Values estimated by a neural network for materials that may not exist (not first-principles results)

We ran ML-r2SCAN with hybrid band edges on the a-Ti0.6Pr0.4O1.8–4H-SiC interface (remark: a learned potential made the glass; this method failed a lab check; 4f levels left out) and found that its conduction band discontinuity (Ti0.6Pr0.4O1.8 relative to 4H-SiC) is -0.17 eV.
We ran ML-r2SCAN with hybrid band edges on the a-Ga0.6Pr0.4O0.91N0.39–ML MoSe2 interface (remark: a learned potential made the glass; this method failed a lab check; 4f levels left out) and found that its conduction band discontinuity (Ga0.6Pr0.4O0.91N0.39 relative to MoSe2) is 1.66 eV.
When the a-Zr0.6Pd0.4O2–4H-SiC interface is calculated with ML-r2SCAN with hybrid band edges (remark: a learned potential made the glass; this method failed a lab check), the conduction band discontinuity (Zr0.6Pd0.4O2 relative to 4H-SiC) is -0.27 eV.
When the a-P2Zr2Se9–4H-SiC interface is calculated with ML-r2SCAN with hybrid band edges (remark: a learned potential made the glass; this method failed a lab check), the conduction band discontinuity (P2Zr2Se9 relative to 4H-SiC) is 0.65 eV.
When the a-Sc0.7Lu0.3O0.91N0.39–Si interface is calculated with ML-r2SCAN with hybrid band edges (remark: a learned potential made the glass; this method failed a lab check), the conduction band discontinuity (Sc0.7Lu0.3O0.91N0.39 relative to Si) is 1.25 eV.
We ran ML-r2SCAN with hybrid band edges on the a-Hf0.6Nb0.4O2.2–4H-SiC interface (remark: a learned potential made the glass; this method failed a lab check) and found that its conduction band discontinuity (Hf0.6Nb0.4O2.2 relative to 4H-SiC) is 0.10 eV.
We ran ML-r2SCAN with hybrid band edges on the a-Tb0.6In0.4O1.5–ML MoTe2 interface (remark: a learned potential made the glass; this method failed a lab check; 4f levels left out) and found that its conduction band discontinuity (Tb0.6In0.4O1.5 relative to MoTe2) is 1.25 eV.
When the a-PtO2–ML WS2 interface is calculated with ML-r2SCAN with hybrid band edges (remark: a learned potential made the glass; this method failed a lab check), the conduction band discontinuity (PtO2 relative to WS2) is 0.28 eV.
We ran ML-r2SCAN with hybrid band edges on the a-Ti0.9Si0.1O2–ML MoS2 interface (remark: a learned potential made the glass; this method failed a lab check) and found that its conduction band discontinuity (Ti0.9Si0.1O2 relative to MoS2) is 0.53 eV.
When the a-B0.5La0.5O0.91N0.39–SiGe interface is calculated with ML-r2SCAN with hybrid band edges (remark: a learned potential made the glass; this method failed a lab check), the conduction band discontinuity (B0.5La0.5O0.91N0.39 relative to SiGe) is 2.19 eV.
When amorphous Tb0.8Mg0.2O1.2N0.13 on GaN is calculated with ML-r2SCAN with hybrid band edges (remark: a learned potential made the glass; this method failed a lab check; 4f levels left out), the conduction band discontinuity (Tb0.8Mg0.2O1.2N0.13 relative to GaN) is 1.17 eV.
We ran ML-r2SCAN with hybrid band edges on the a-Al0.9Y0.1O1.5–Si interface (remark: a learned potential made the glass; this method failed a lab check) and found that its conduction band discontinuity (Al0.9Y0.1O1.5 relative to Si) is 1.59 eV.
We ran ML-r2SCAN with hybrid band edges on amorphous P0.8N0.2O1.7 on GaAs (remark: a learned potential made the glass; this method failed a lab check) and found that its conduction band discontinuity (P0.8N0.2O1.7 relative to GaAs) is 4.04 eV.
We ran ML-r2SCAN with hybrid band edges on the a-Ti0.7Hf0.3O2–Ge interface (remark: a learned potential made the glass; this method failed a lab check) and found that its conduction band discontinuity (Ti0.7Hf0.3O2 relative to Ge) is 1.37 eV.
We ran ML-r2SCAN with hybrid band edges on the a-B0.7N0.3O1.8–4H-SiC interface (remark: a learned potential made the glass; this method failed a lab check) and found that its conduction band discontinuity (B0.7N0.3O1.8 relative to 4H-SiC) is 2.49 eV.
When the a-Sr0.8Ta0.2O1.11N0.12–InGaAs2 interface is calculated with ML-r2SCAN with hybrid band edges (remark: a learned potential made the glass; this method failed a lab check), the conduction band discontinuity (Sr0.8Ta0.2O1.11N0.12 relative to InGaAs2) is 2.18 eV.
We ran ML-r2SCAN with hybrid band edges on the a-Hf0.8Ti0.2Te1.22N0.52–4H-SiC interface (remark: a learned potential made the glass; this method failed a lab check) and found that its conduction band discontinuity (Hf0.8Ti0.2Te1.22N0.52 relative to 4H-SiC) is 0.26 eV.
We ran ML-r2SCAN with hybrid band edges on the a-NbHfO3–ML WSe2 interface (remark: a learned potential made the glass; this method failed a lab check) and found that its conduction band discontinuity (NbHfO3 relative to WSe2) is 0.48 eV.
We ran ML-r2SCAN with hybrid band edges on the a-Hf0.9Al0.1O1.19N0.51–GaN interface (remark: a learned potential made the glass; this method failed a lab check) and found that its conduction band discontinuity (Hf0.9Al0.1O1.19N0.51 relative to GaN) is 1.17 eV.
When amorphous SiTiO4 on GaN is calculated with ML-r2SCAN with hybrid band edges (remark: a learned potential made the glass; this method failed a lab check), the conduction band discontinuity (SiTiO4 relative to GaN) is 1.61 eV.
When amorphous Ge0.9Hf0.1O2 on 4H-SiC is calculated with ML-r2SCAN with hybrid band edges (remark: a learned potential made the glass; this method failed a lab check), the conduction band discontinuity (Ge0.9Hf0.1O2 relative to 4H-SiC) is 0.16 eV.
We ran ML-r2SCAN with hybrid band edges on amorphous Ta0.9Nb0.1O2.14N0.24 on Si (remark: a learned potential made the glass; this method failed a lab check) and found that its conduction band discontinuity (Ta0.9Nb0.1O2.14N0.24 relative to Si) is 0.40 eV.
We ran ML-r2SCAN with hybrid band edges on the a-Y0.9Zn0.1O1.45–InGaAs2 interface (remark: a learned potential made the glass; this method failed a lab check) and found that its conduction band discontinuity (Y0.9Zn0.1O1.45 relative to InGaAs2) is 2.39 eV.
When the a-In0.7Ga0.3O1.5–ML MoS2 interface is calculated with ML-r2SCAN with hybrid band edges (remark: a learned potential made the glass; this method failed a lab check), the conduction band discontinuity (In0.7Ga0.3O1.5 relative to MoS2) is -0.68 eV.